Properties predicted by machine learning for possibly hypothetical materials (not first-principles results):

ML-r2SCAN+rVV10 predicts that a film of cubic Ca$_{3}$BiN(110) on cubic germanium(110), coincidence cell 2 (remark: this method failed a lab check) has a separation work of 1.15 J/m^2.

ML-r2SCAN+rVV10 with HSE06 band edges predicts that the rhombohedral antimony telluride (0001)/cubic zinc thioaluminate (100) interface has a valence band lineup (Sb$_{2}$Te$_{3}$ measured from ZnAl$_{2}$S$_{4}$) of 2.49 eV.

ML-r²SCAN gives Ti$_{4}$FeGe$_{14}$BMo$_{4}$ [I-4m2] a bulk elastic modulus of 156 GPa.

ML-r2SCAN+rVV10 predicts that amorphous Zn61Ge20Se19 oxide (remark: a learned potential made the glass) has a gravimetric density of 5.03 g cm⁻³.

ML-r2SCAN+U gives SrNi(PO4)2 [C2/m] a predicted E$_{g}$ of 0.86 eV.

ML-r2SCAN with HSE06 band edges gives Ca-site La in BaCaO2 [Pnma] (remark: further charges may be stable) a trap level E$_{t}$ − E$_{v}$ (0/−) of 4.37 eV.

ML-PBEsol+U predicts that CdV$_{3}$O$_{8}$ [Cm] has a static relative permittivity of 24.6.

ML-r2SCAN+rVV10 gives a (311)-oriented surface of ZrSrSe$_{3}$ [Cmcm] a work function of 4.79 eV.